{"formula": "copper beryllium aluminum telluride (CuBe₂AlTe₄)", "sg": "Pmn2₁", "case": "Hᵢ center", "xc": "an ML model of the study of a defect (r2SCAN, against HSE06's band edges)", "remark": "further charges may be stable", "E_f(defect) at EF = (EV + EC)/2 for the most favorable chemical potentials [eV]": 1.31}